Estimates for ideal, clean interfaces

With ML-r²SCAN+rVV10, we obtain for Mo(110)/HfN(110) (rock salt structure) (remark: this method has passed no lab check, and failed one on pairs that react) a work of separation of 4.2 J/m².
Calculations on P-31c Ti3O(0001) on P63/mmc Na3P(10-10) with ML-r²SCAN+rVV10 (remark: this method failed a lab check: work of separation) yield a work of separation of 1.2 J/m².
Calculations on a film of 413 MAX phase AlTi4N3(0001) on rhombohedral Ba2NF(0001) with ML-r²SCAN+rVV10 (remark: this method failed a lab check: work of separation) yield a work of separation of 1.5 J/m².
Calculations on a film of hexagonal TaB2(0001) on cubic LaB6(111) with ML-r²SCAN+rVV10 yield a work of separation of 4.5 J/m².
With ML-r²SCAN+rVV10, we obtain for Fm-3m ScSb(100) on Pm-3n Cr3Si(100) a work of separation of 2 J/m².
With ML-r²SCAN+rVV10, we obtain for a film of α-W(110) on tetragonal YSi2(103) a work of separation of 3.6 J/m².
Calculations on a film of 1T-PtTe2(0001) on tetragonal Ba2SnO4(001) with ML-r²SCAN+rVV10 (remark: this method failed a lab check: work of separation) yield a work of separation of 0.3 J/m².
Calculations on a film of hexagonal Mg(10-11) on tetragonal Cu2HgSiTe4(001) with ML-r²SCAN+rVV10 (remark: this method failed a lab check: work of separation) yield a work of separation of 0.9 J/m².
With ML-r²SCAN+rVV10, we obtain for a film of body-centered cubic Nb(110) on monazite-type LaVO4(001) (remark: this method failed a lab check: work of separation) a work of separation of 2.2 J/m².
With ML-r²SCAN+rVV10, we obtain for I4/mmm TaNi2(001) on I-42d AgInSe2(110) (remark: this method failed a lab check: work of separation) a work of separation of 2.2 J/m².
Calculations on a film of tetragonal PdHg(111) on hexagonal C(0001) with ML-r²SCAN+rVV10 yield a work of separation of 0.6 J/m².
With ML-r²SCAN+rVV10, we obtain for a film of hexagonal AlB2(0001) on tetragonal CuAu(001) a work of separation of 3.2 J/m².
With ML-r²SCAN+rVV10, we obtain for P-62m TaN(10-10) on Cmc21 Ca3Ti2O7(110) (remark: this method failed a lab check: work of separation) a work of separation of 2.4 J/m².
Calculations on a film of full-Heusler Co2MnAl(111) on orthorhombic RuGa2(001) with ML-r²SCAN+rVV10 (remark: this method failed a lab check: work of separation) yield a work of separation of 3.6 J/m².
Calculations on a film of tetragonal MgSiAs2(101) on tetragonal AlInP2(100) [zincblende (110)] with ML-r²SCAN+rVV10 yield a work of separation of 1.1 J/m².
Calculations on a film of cubic ScSe(100) on fluorite-type PtIn2(111) with ML-r²SCAN+rVV10 yield a work of separation of 1.1 J/m².
Calculations on a film of cubic V3Ge(100) on orthorhombic V3B4(001) with ML-r²SCAN+rVV10 yield a work of separation of 5 J/m².
With ML-r²SCAN+rVV10, we obtain for a film of hexagonal Pt2Ge(10-11) on orthorhombic Ag2GeS3(110) (remark: this method failed a lab check: work of separation) a work of separation of 1.6 J/m².
Calculations on a film of TiAl3-type NbGa3(001) on orthorhombic CaSnO3(100) with ML-r²SCAN+rVV10 (remark: this method failed a lab check: work of separation) yield a work of separation of 1.8 J/m².
Calculations on a film of orthorhombic BaCl2(001) on tetragonal BaTe3(101) with ML-r²SCAN+rVV10 yield a work of separation of 0.5 J/m².
Calculations on Pnma YCuS2(001) on I4/mcm AgAuF4(112) with ML-r²SCAN+rVV10 yield a work of separation of 0.7 J/m².
With ML-r²SCAN+rVV10, we obtain for a film of kesterite-type Cu2ZnSnS4(001) on tetragonal BaWO4(112) a work of separation of 0.8 J/m².
With ML-r²SCAN+rVV10, we obtain for Bi(0001)/SnO2(110) (rutile structure) (remark: this method failed a lab check: a work of adhesion's change between two substrates) a work of separation of 0.7 J/m².
With ML-r²SCAN+rVV10, we obtain for a film of tetragonal Nb5Si3(100) on monoclinic Nb2Se3(10-1) a work of separation of 1.9 J/m².